Estimated by a model fitted to DFT

crystal  space group  system  functional  remark  result
HfO2  Pca21  B on Hf's site next to C on O's site  surrogate HSE  shallow levels aren't counted  (3-/5-) transition level above the valence band 5.86 eV
4H-SiC  -  Au-on-Si substitution adjacent to a Sc-on-Si substitution  estimated HSE  shallow levels aren't counted  (+/0) donor level above the valence band 0.03 eV